Au(100)–1L PbI2 interface by ML-r2SCAN+rVV10 with HSE06 band edges (remark: this method failed a lab check) → φBn 0.24 eV
monolayer PdSe2 on CuZn(110) by ML-r2SCAN+rVV10 with HSE06 band edges (remark: this method failed a lab check) → φBn 0.94 eV
Sb(0001)–1L MoTe2 interface by ML-r2SCAN+rVV10 with HSE06 band edges (remark: this method failed a lab check) → φBn 0.35 eV
monolayer BiOBr on Td-MoTe2 by ML-r2SCAN+rVV10 with HSE06 band edges (remark: this method failed a lab check) → φBn -0.11 eV
TiC(100)–1L Sb2Te3 interface by ML-r2SCAN+rVV10 with HSE06 band edges (remark: this method failed a lab check) → φBn 0.01 eV
monolayer ZrNCl on 1T-TaS2 by ML-r2SCAN+rVV10 with HSE06 band edges (remark: this method failed a lab check) → φBn 0.66 eV
Fe(110)–1L TiS3 interface by ML-r2SCAN+rVV10 with HSE06 band edges (remark: this method failed a lab check) → φBn 0.06 eV
Ag(110)–1L WSe2 interface by ML-r2SCAN+rVV10 with HSE06 band edges (remark: this method failed a lab check) → φBn 0.49 eV
monolayer SnSe2 on CuZn(110) by ML-r2SCAN+rVV10 with HSE06 band edges (remark: this method failed a lab check) → φBn 0.28 eV
monolayer SnSe on Co(10-10) by ML-r2SCAN+rVV10 with HSE06 band edges (remark: this method failed a lab check) → φBn 0.52 eV
Zr(0001)–1L ZrS2 interface by ML-r2SCAN+rVV10 with HSE06 band edges (remark: this method failed a lab check) → φBn 0.56 eV
monolayer SnSe on Cu(100) by ML-r2SCAN+rVV10 with HSE06 band edges (remark: this method failed a lab check) → φBn 0.57 eV
AuAl2(111)–1L antimonene interface by ML-r2SCAN+rVV10 with HSE06 band edges (remark: this method failed a lab check) → φBn 0.73 eV
W(111)–1L ZrSe3 interface by ML-r2SCAN+rVV10 with HSE06 band edges (remark: this method failed a lab check) → φBn 0.20 eV
Ag(110)–1L GeSe interface by ML-r2SCAN+rVV10 with HSE06 band edges (remark: this method failed a lab check) → φBn 0.74 eV
Hf(0001)–1L GaTe interface by ML-r2SCAN+rVV10 with HSE06 band edges (remark: this method failed a lab check) → φBn 0.73 eV